These calculated values have been blurred a little, so none is exact

Within approximate HSE, an aluminum substitutional on hafnium complexed with a strontium substitutional on hafnium in ferroelectric orthorhombic hafnium oxide (remark: the host may rearrange around Al_Hf–Sr_Hf(-1)) is found to have a (−1/−3) transition level above the valence band of 1.85 eV.